orthorhombic BiCoO3 (bismuth cobalt oxide) in Pnma, at T = 300 K / ML-DFT (r2SCAN) / frequency below which heat is carried (90%) 263 cm-1
rhombohedral Ca3NiSiO6 in R-3c, at T = 300 K / ML-r2SCAN+U / frequency below which heat is carried (90%) 267 cm-1